Machine-learning estimates, not calculations

estimated r2SCAN+rVV10 predicts that the interface between Cu(111) and TiSi2(111) (C49 structure) (remark: this method has passed no lab check, and failed one on pairs that react) has a work of separation of 2.9 J/m².